| Compound | Method | Interfacial energy [J/m²] |
|---|---|---|
| AuCu on an AlP(001) substrate | ML-r²SCAN | 0.78 |